# Surrogate-model predictions for real and hypothetical materials (not first-principles results)

ML-HSE06 run on ScCr2In2FeO9 (space group C2/m) finished: electronic dielectric constant = 4.70